compound, symmetry, method, static k value
SrSn3F12, #4, ML-r²SCAN, 8.8